These calculated values have been blurred a little, so none is exact

Calculations on a Ta-on-Hf substitution (Ta_Hf) in ferroelectric orthorhombic HfO2 with approximate hybrid DFT (HSE06) yield a transition level above valence band (+1/0) of 5.09 eV.